formula, symmetry, method, result
R-3m RbLaO2(10-14) on top of P-31m CdAs2O6(10-10), -, ML-r2SCAN+rVV10 with HSE06 band edges, hole barrier from RbLaO2 into CdAs2O6 3.06 eV
ZrTi2O5, C2/c, ML-r2SCAN+U, average electron effective mass 2.45 m₀